Q: What does ML-r²SCAN give for Na₂PuF₈ in I4/mmm?
A: The m_h* is 13.0 m0.

Task: estimate the ML model of a dielectric-dependent hybrid+SOC result for the junction between KNbO₃ and K₀.₅Na₀.₅Ta₀.₅Nb₀.₅O₃ (substrate: Ba₀.₅Pb₀.₅TiO₃(001)) (remark: this method failed a lab check).
Answer: valence band offset ΔE_v (positive if lower in K₀.₅Na₀.₅Ta₀.₅Nb₀.₅O₃) 0.08 eV

Task: estimate the ML-r²SCAN result for CdGaTaO₅ in C2/c (T/K = 300).
Answer: lattice thermal conductivity κ_l in the absence of isotopic disorder 2.94 W/(m K)

Task: estimate the ML-HSE result for the (110) facet of Cs₂YErMg₂Te₆ in I-4m2 (from the bulk band edges) (remark: 4f levels left out).
Answer: ionization potential (IP) 4.80 eV

Q: What does ML-PBEsol+U give for ZnVF₆ in R-3?
A: The static relative permittivity is 8.6.

Task: estimate the ML-r²SCAN result for SmPd2As2 in P4/nmm.
Answer: electron-phonon resistivity at 300 K 45.6 uOhm cm

Q: What does ML-r²SCAN give for YMgIr2Sb2 in P63/mmc?
A: The plasma frequency is 4.30 eV.

Q: What does ML-HSE give for the (120) facet of Li₃LaAs₂ in Pmn2₁ (from the bulk band edges)?
A: The ionization potential (IP) is 3.70 eV.